All results below come from a machine-learned surrogate that estimates what the named method would give; none is a calculation or measurement. Some random noise has been added.

With the ML-estimated HSE06 functional, the pair binding energy for the nearest-neighbour pair of Ba at a site normally held by W and the Cr_i defect in bulk 2H-WS2 (remark: all defects neutral) works out to 1.9 eV.
Using ML-estimated r2SCAN, we find that the relaxed separation work for Ca(001) deposited over 4.5e14 atoms/cm² of Zr on rhenium diboride-type ReB2(11-20) (remark: not checked against measurements) is 1.99 J/m2.
We consider the first-neighbour pair formed by Ca at a site normally held by Si and Cl at an interstitial site in Si (Fd-3m), for which the ML-estimated HSE06 pair binding energy (neutral charge states, negative if unbound) is about 2.39 eV.
Next is the vacancy-dopant cluster Ga2Bi2V in Si (remark: all defects neutral), where ML-estimated HSE06 puts the total vacancy-dopant binding energy at 6.96 eV.
The ML-estimated r2SCAN data give the energy of segregation (dopant at the optimal interface site minus dopant in the semiconductor) for Zn occupying one Ge site at an interface site in the W (bcc)/Ge(110) stack (remark: an idealized interface) as about -1.0 eV.
The table lists the ML-estimated HSE06 pair stabilization energy (energy saved by combining two neutral defects into a neutral complex) for the first-neighbour pair formed by a monovacancy and Te on the Ge sublattice in germanium as 2.6 eV.
In this work, the binding energy for a complex of interstitial S and the Ba_La substitutional defect at nearest-neighbour separation in LaAlO3 (R-3c) (remark: all defects neutral) at the ML-estimated HSE06 level is 0.5 eV.
The ML-estimated r2SCAN+rVV10 functional places the relaxed interfacial work of separation for a layer of Pb(111) on a substrate of Ti-ended Mn5Si3-type Ti5Si3(10-11) with 6.6e14 atoms/cm² of H sandwiched between them (remark: this method has passed no lab check, and failed one on pairs that react) at 1.1 J/m².
In the case of La on the Ge sublattice with the N_Ge substitutional defect as its nearest neighbour in SiGe, ordered as zinc blende (the real alloy is random), the complex binding energy (sum of the two neutral formation energies minus that of the neutral pair) from ML-estimated HSE06 is 2.79 eV.
[ML-estimated HSE06] The total association energy (energy released when the vacancy and all dopants come together, all species neutral) for a vacant site bordered by three C and one Be in substitutional positions in Ge (Fd-3m) is about 1.0 eV.
